Estimated by a model fitted to DFT

estimated r2SCAN+rVV10 predicts that Im-3m Cr(100) on Fm-3m NdSb(100) has a work of separation W$_{sep}$ of 1.75 J/m².

estimated r2SCAN+rVV10 predicts that AgScSe$_{2}$(10$\bar{1}$2) (P$\bar{3}$m1)/AlGaN$_{2}$(100) (Pmc2$_{1}$) [wurtzite (11-20)] has a work of separation W$_{sep}$ of 1.19 J/m².

estimated r2SCAN+rVV10 gives P6/mmm YSi2(10-10) on I41/amd Mo2N(100) a work of separation W$_{sep}$ of 3.38 J/m².

estimated r2SCAN+rVV10 predicts that Pa-3 PdAs2(111) on R-3m TlBiS2(0001) (remark: this method failed a lab check: work of separation) has a work of separation W$_{sep}$ of 0.59 J/m².

estimated r2SCAN+rVV10 predicts that HfB$_{2}$(11$\bar{2}$0) (P6/mmm)/WO$_{3}$(001) (P4/nmm) (remark: this method failed a lab check: work of separation) has a work of separation W$_{sep}$ of 2.36 J/m².

estimated r2SCAN+rVV10 predicts that RuAl(100) (Pm$\bar{3}$m)/PaAs$_{2}$(001) (P4/nmm) has a work of separation W$_{sep}$ of 4.28 J/m².

estimated r2SCAN+rVV10 gives NiSi$_{2}$(110) (Fm$\bar{3}$m)/CoB(210) (Pnma) a work of separation W$_{sep}$ of 3.45 J/m².

estimated r2SCAN+rVV10 gives Zr$_{2}$Ni(101) (I4/mcm)/Mg(0001) (P6$_{3}$/mmc) a work of separation W$_{sep}$ of 2 J/m².